Machine-learned estimates follow: all values approximate what the named method would give, and none is a calculation or measurement. Some random noise has been added.

The table lists the ML-estimated r2SCAN interface segregation energy for a single H interstitial at the boundary between Ge(111) and a film of CuSe2 (remark: an idealized interface) as -0.82 eV.
The value we adopt for the ML-estimated r2SCAN dopant segregation energy (best interface site relative to the semiconductor interior, negative if the interface is preferred) of the F_i defect at an interface site in the Ti3Cu4/Ge(001) stack (remark: an idealized interface) is -1.8 eV.
For an interstitial W atom at the interface of Si(111) with an overlayer of Ti3Ga (remark: an idealized interface), the interfacial segregation energy at the ML-estimated r2SCAN level of theory is about -1.9 eV.
For a system consisting of Ge substituting for Si placed at the Sc-on-Si(001) interface (remark: an idealized interface), the ML-estimated r2SCAN segregation energy per atom (most stable interface position minus a position inside the semiconductor) is about -0.1 eV.
Note on an extra Sc atom between lattice sites at the interface of Si(001) with an overlayer of ZrRh3 (remark: an idealized interface): solute segregation energy (energy with the dopant at its preferred interface site less that with it in the semiconductor) with ML-estimated r2SCAN is about -3.1 eV.
